YRhGa (Pnma, no. 62), (101) face by ML-r2SCAN → E_ads of H2O (r2SCAN) -0.90 eV